Machine-learning estimates, not calculations

{"compound": "MgO", "space_group": "Fm-3m", "system": "pair made of magnesium-site carbon and magnesium-site zirconium", "method": "ML-estimated HSE06 hybrid DFT", "remark": "shallow levels aren't counted", "ε(−/2−) − Ev [eV]": 5.45}
{"compound": "cubic BAs", "space_group": "F-43m", "system": "pair made of boron-site beryllium and arsenic-site iodine", "method": "ML-HSE06 hybrid DFT", "remark": "shallow levels aren't counted", "ε(+/−) − Ev [eV]": 1.81}
{"compound": "wurtzite ZnO", "system": "pair made of oxygen-site nitrogen and oxygen-site sulfur", "method": "surrogate HSE06 hybrid DFT", "remark": "shallow levels aren't counted", "ε(+/0) − Ev [eV]": 0.9}
{"compound": "rhombohedral LaAlO3", "space_group": "R-3c", "system": "Be on La's site next to Mg on Al's site", "method": "estimated HSE06 hybrid DFT", "remark": "shallow levels aren't counted", "ε(3+/2+) − Ev [eV]": 0.03}
{"compound": "bixbyite In2O3", "space_group": "Ia-3", "system": "pair made of oxygen-site gallium and fluorine in an interstitial position", "method": "estimated HSE06 hybrid DFT", "remark": "shallow levels aren't counted", "ε(3+/2+) − Ev [eV]": 1.06}
{"compound": "ordered Hf0.5Zr0.5O2", "space_group": "Pc", "system": "pair made of zirconium-site boron and hafnium-site tungsten, ordered arrangement of the alloy atoms", "method": "surrogate HSE06 hybrid DFT", "remark": "shallow levels aren't counted", "ε(2+/+) − Ev [eV]": 0.75}
{"compound": "HfSiO4", "space_group": "I41/amd", "system": "As on O's site next to Ba on Si's site", "method": "ML-predicted HSE06 hybrid DFT", "remark": "shallow levels aren't counted", "ε(2+/+) − Ev [eV]": 2.16}
{"compound": "α-quartz SiO2", "space_group": "P3221", "system": "N on O's site next to interstitial O", "method": "surrogate HSE06 hybrid DFT", "remark": "shallow levels aren't counted", "ε(0/−) − Ev [eV]": 3.78}
{"compound": "cubic ZnS", "system": "pair made of sulfur-site nitrogen and sulfur-site selenium", "method": "ML-estimated HSE06 hybrid DFT", "remark": "shallow levels aren't counted", "ε(0/−) − Ev [eV]": 0.56}
{"compound": "sapphire (Al2O3)", "system": "pair made of aluminum-site lanthanum and chlorine in an interstitial position", "method": "estimated HSE06 hybrid DFT", "remark": "shallow levels aren't counted", "ε(2+/+) − Ev [eV]": 0.59}
{"compound": "wurtzite GaN", "space_group": "P63mc", "system": "interstitial Li next to interstitial N", "method": "estimated HSE06 hybrid DFT", "remark": "shallow levels aren't counted", "ε(+/0) − Ev [eV]": 1.72}
{"compound": "HfO2", "space_group": "Pca2_1", "system": "pair made of hafnium-site lanthanum and cobalt in an interstitial position", "method": "surrogate HSE06 hybrid DFT", "remark": "shallow levels aren't counted", "ε(3−/4−) − Ev [eV]": 5.96}
{"compound": "wurtzite AlN", "space_group": "P63mc", "system": "As on Al's site next to interstitial H", "method": "surrogate HSE06 hybrid DFT", "remark": "shallow levels aren't counted", "ε(−/3−) − Ev [eV]": 5.48}
{"compound": "α-SnO", "space_group": "P4/nmm", "system": "As on O's site next to a vacancy of Sn", "method": "ML-HSE06 hybrid DFT", "remark": "shallow levels aren't counted", "ε(−/2−) − Ev [eV]": 0.52}
{"compound": "hexagonal La2O3", "system": "pair made of lanthanum-site gallium and lanthanum-site tungsten", "method": "ML-predicted HSE06 hybrid DFT", "remark": "shallow levels aren't counted", "ε(2+/+) − Ev [eV]": 3}
{"compound": "4H-SiC", "system": "pair made of silicon-site gold and nitrogen in an interstitial position", "method": "ML-estimated HSE06 hybrid DFT", "remark": "shallow levels aren't counted", "ε(2−/3−) − Ev [eV]": 3.03}